ML-r2SCAN+rVV10 gives SrCl2 (111) (Fm-3m)/Ca3SnO (100) (Pm-3m) (remark: this method failed a lab check) a work of separation of 0.44 J/m². ML-r2SCAN+rVV10 gives Si3Ge (110) (P-4m2) [diamond structure (100)]/Hf3Si2 (100) (P4/mbm) (remark: this method failed a lab check) a work of separation of 3.36 J/m². ML-r2SCAN+rVV10 gives ScN (100) (Fm-3m)/Rb2O (111) (Fm-3m), coincidence cell 3 (remark: this method failed a lab check) a work of separation of 0.34 J/m². ML-r2SCAN+rVV10 predicts that Fe (110) (Im-3m)/CuInSe2 (101) (I-42d) (remark: this method failed a lab check) has a work of separation of 2.12 J/m².